{"compound": "LaS2", "space_group": "Pnma", "system": "Cl on S's site", "method": "ML-r2SCAN with HSE06 band edges", "remark": "further charges may be stable", "transition level above valence band (+1/0) [eV]": 1.28}
{"compound": "hexagonal Ga1 Hf1 Ru1", "space_group": "P-62m", "method": "ML-r²SCAN", "shear modulus [GPa]": 88}